These calculated values have been blurred a little, so none is exact

Li on Zn's site next to interstitial H in wurtzite ZnO in P63mc was studied in approximate DFT-HSE06 (remark: Li_Zn probably holds its hole too weakly here), where its binding energy for Fermi level in the middle of the gap (energy cost of separating the pair) equals 1.28 eV.
A vacancy–H defect pair (V_O–H_i) in zirconium orthosilicate in I41/amd was studied in approximate DFT-HSE06, where its binding energy for V_O⁰ + H_i⁻ ⇌ (V_O-H_i)⁻ (energy cost of separating the pair) equals 0.62 eV.
Within approximate DFT-HSE06, Zr on La's site next to interstitial O in hexagonal La2O3 in P-3m1 is found to have a binding energy for Zr_La⁺ + O_i⁰ ⇌ (Zr_La-O_i)⁺ (energy cost of separating the pair) of 0.32 eV.
Within approximate DFT-HSE06, a Ge–O defect pair (Ge_Zr–O_i) in monoclinic zirconium dioxide in P21/c is found to have a binding energy for Ge_Zr⁰ + O_i²⁺ ⇌ (Ge_Zr-O_i)²⁺ (energy cost of separating the pair) of 0.37 eV.
Within approximate DFT-HSE06, a Si–Ta defect pair (Si_Hf–Ta_Hf) in HZO in Pc (an ordered alloy) is found to have a binding energy for Fermi level at the host's own trapped hole's level (energy cost of separating the pair) of -0.12 eV.
A Sn–Sr defect pair (Sn_Hf–Sr_Hf) in monoclinic hafnia was studied in approximate DFT-HSE06, where its binding energy for Sn_Hf⁰ + Sr_Hf²⁻ ⇌ (Sn_Hf-Sr_Hf)²⁻ (energy cost of separating the pair) equals 0.5 eV.
B on Si's site next to interstitial Fe in diamond cubic Si in Fd-3m was studied in approximate DFT-HSE06, where its binding energy for Fermi level at the valence band maximum (energy cost of separating the pair) equals 0.75 eV.
A N–vacancy defect pair (N_O–V_O) in θ-aluminum oxide in C2/m was studied in approximate DFT-HSE06, where its binding energy for N_O⁻ + V_O⁰ ⇌ (N_O-V_O)⁻ (energy cost of separating the pair) equals 0.28 eV.